{"compound": "FeIrGaZn", "space_group": "Cmme, #67", "method": "ML-r2SCAN", "interband ε2 (5 eV)": 9.3}